amorphous As20Te67S13; ML-r2SCAN+rVV10 (remark: a learned potential made the glass); density 5.23 g/cm³
TiCu on GaN(000-1); ML-r2SCAN with HSE06 band edges (remark: this method failed a lab check); electron barrier 0.45 eV
tetragonal MnIn5 (space group I4/mcm); ML-r2SCAN+rVV10; formation energy 0.01 eV/atom
orthorhombic Ba2Cu3In (space group Fmmm); ML-DFT (r2SCAN); formation energy -0.10 eV/atom